# Properties predicted by machine learning

ML-r²SCAN+rVV10 run on Li3NbS4 (P-43m), at 300 K finished: heat-capacity-weighted mean anharmonic linewidth relative to frequency (%) = 3.6
ML-DFT (r2SCAN) run on rhombohedral Ba4Ir3NbSe12 (R-3m), at a temperature of 300 K finished: heat-capacity-weighted mean anharmonic linewidth relative to frequency (%) = 2.0
ML-DFT (r2SCAN) run on orthorhombic Mg2SnS4 (Pnma), at a temperature of 300 K finished: heat-capacity-weighted mean anharmonic linewidth relative to frequency (%) = 2.5
ML-DFT (r2SCAN) run on monoclinic NdTaO4 (P2/c), at a temperature of 300 K finished: heat-capacity-weighted mean anharmonic linewidth relative to frequency (%) = 1.8